# Learned estimates of DFT results

Calculations on a dilute Pt impurity in Zr (space group P63/mmc, No. 194) with ML-r2SCAN yield an enthalpy of solution from the pure element of -1.28 eV.
Calculations on the (12-38) surface plane of Ti3Ru4Ge (space group R-3m, No. 166) with ML-r2SCAN yield a work function φ of 3.82 eV.
Calculations on Rh2In6Ga (space group C2/m, No. 12) with ML-r2SCAN yield a bulk modulus of 79 GPa.
Calculations on the (010) surface of SrSeO4 (space group Cmcm) with ML-r2SCAN+U+rVV10 yield an E_vac − E_VBM of 7.89 eV.